# Estimates from a network trained on simulations for possibly hypothetical materials (not first-principles results)

Pd alloyed with Te (T = 400 K); ML-r²SCAN; grain boundary segregation free energy: -0.58 eV
Cu alloyed with O (T = 500 K); ML-r²SCAN; grain boundary segregation free energy: -0.87 eV
N in Mo at 800 K; ML-r²SCAN; grain boundary segregation free energy: -2.10 eV
Zr in Au at 550 K; ML-r²SCAN; grain boundary segregation free energy: -0.21 eV